Surrogate-model predictions

Calculations on the SrGa4 (101)/hexagonal NbN (10-12) interface with ML-predicted r2SCAN+rVV10 yield a work of separation per unit area of 3.2 J m-2. With ML-predicted r2SCAN+rVV10, we obtain for Sb (0001) bonded to Li2O (110) (antifluorite structure) (remark: this method failed a lab check: a work of adhesion's change between two substrates) an interface separation energy of 0.29 J m-2. Calculations on the LaZn (111)/LaGaO3 (110) interface with ML-predicted r2SCAN+rVV10 (remark: this method failed a lab check: work of separation) yield a work of separation per unit area of 2.22 J m-2. With ML-predicted r2SCAN+rVV10, we obtain for the BaF2 (110)/CsICl2 (01-12) interface a work of separation per unit area of 0.18 J m-2. With ML-predicted r2SCAN+rVV10, we obtain for P-421m BaTe3(101) on R-3m RbTbS2(10-14) a work of separation per unit area of 0.54 J m-2. With ML-predicted r2SCAN+rVV10, we obtain for P63/mmc Ti(0001) on R-3 CaPtF6(01-12) (remark: this method failed a lab check: work of separation) a work of separation per unit area of 6.72 J m-2. With ML-predicted r2SCAN+rVV10, we obtain for the Fe3Al (100)/RbLuSe2 (0001) interface (remark: this method failed a lab check: work of separation) a work of separation per unit area of 0.32 J m-2. Calculations on the K2Se3 (100)/cubic ZnS (110) interface with ML-predicted r2SCAN+rVV10 yield a work of separation per unit area of 0.54 J m-2. With ML-predicted r2SCAN+rVV10, we obtain for the Ac (110)/TiSi2 (010) [Fddd] interface a work of separation per unit area of 2.3 J m-2. Calculations on the Cu2ZnSnSe4 (001)/ThOTe (001) interface with ML-predicted r2SCAN+rVV10 yield a work of separation per unit area of 0.59 J m-2. With ML-predicted r2SCAN+rVV10, we obtain for the Rh (111)/Y2Ge2O7 (001) interface (remark: this method failed a lab check: work of separation) a work of separation per unit area of 1.13 J m-2. With ML-predicted r2SCAN+rVV10, we obtain for the TbMg (100)/TaSb2 (001) interface a work of separation per unit area of 2.97 J m-2. With ML-predicted r2SCAN+rVV10, we obtain for R-3c NdAlO3(01-12) on Pnma CaTiO3(010) a work of separation per unit area of 2.25 J m-2. Calculations on the W2C (010)/Mo2B (211) interface with ML-predicted r2SCAN+rVV10 yield a work of separation per unit area of 5.33 J m-2. Calculations on the Ti5Se4 (110)/RbN3 (112) interface with ML-predicted r2SCAN+rVV10 (remark: this method failed a lab check: work of separation) yield a work of separation per unit area of 0.53 J m-2. With ML-predicted r2SCAN+rVV10, we obtain for the Nb3B2 (100)/GaP (110) interface (remark: this method failed a lab check: work of separation) a work of separation per unit area of 2.66 J m-2.